tetragonal BaSrTi$_2$O$_6$(100) [perovskite (110)] covered by trigonal PtS$_2$(0001), fit 2
functional: ML-r2SCAN+rVV10 with HSE06 band edges
valence offset (film less substrate): 1.36 eV

Y$_3$TaB$_5$Mo$_3$N$_5$(0001) slab (space group P3m1)
functional: ML-RPBE
adsorption energy of N by RPBE: -0.25 eV

ZnFeMo₂Se₆ (space group P1)
functional: ML-r2SCAN+U and HSE06
static dielectric constant: 14.1

NiHf4Si3 (space group I4/mcm)
functional: ML-DFT (r2SCAN)
bulk modulus: 157 GPa

glassy 27.4Nb$_2$O$_5$-51.9TiO$_2$-20.7La$_2$O$_3$ (mol%)
functional: ML-r2SCAN with HSE06's shift
remark: a learned potential made the glass; this method failed a lab check
predicted Tauc gap: 4.32 eV

Li$_2$Cl$_{13}$ (space group P-1)
functional: ML-r2SCAN+rVV10
formation energy: -0.62 eV per atom

glassy 45.5SiO$_2$-38.1SrO-5.8Al$_2$O$_3$-10.6TiO$_2$ (mol%)
functional: ML-DFT (r2SCAN)
remark: a learned potential made the glass
formation energy: -3.16 eV/atom

C$_4$H$_5$ScN$_2$S$_3$ (space group P2$_1$/c)
functional: ML-r2SCAN+rVV10
mean electron effective mass: 4.4 electron masses

glassy Ge$_{31}$As$_{40}$Sb$_{29}$
functional: ML-r2SCAN with HSE06's shift
remark: a learned potential made the glass; this method failed a lab check
predicted Tauc gap: 0.32 eV

Mg$_3$PoTe$_2$ (space group P3m1), temperature: 300
functional: ML-r2SCAN+rVV10
mean lattice thermal conductivity with one isotope of each element at 300 K by the Boltzmann equation in r2SCAN: 8.1 W/(m K)

glassy Si$_9$Ga$_9$Te$_{60}$Se$_{22}$
functional: ML-r2SCAN+D3
remark: a learned potential made the glass
formation energy: -0.10 eV/atom

glassy Ge$_{26}$Al$_{14}$Te$_{45}$Se$_{15}$
functional: ML-r2SCAN+D3
remark: a learned potential made the glass
formation energy: -0.17 eV/atom

AgSn$_5$As$_4$ (space group I4/mmm)
functional: ML-r2SCAN+rVV10
predicted band gap: 0.00 eV

BiScO$_3$–BaZr$_{0.5}$Sn$_{0.5}$O$_3$ heterointerface, coherently strained to (001)-oriented K$_{0.5}$Na$_{0.5}$TaO$_3$
functional: an ML model of a dielectric-dependent hybrid+SOC
remark: this method failed a lab check
hole barrier from the first layer into the second: 1.36 eV

Zr$_4$As(PO$_4$)$_6$ (space group R-3)
functional: ML-r2SCAN+U
shear modulus: 39.4 GPa

Cu$_3$WO$_6$ (space group Pa-3), neutral point defect V$_{O}$, O-rich
functional: ML-DFT (r2SCAN)
formation energy: 2.77 eV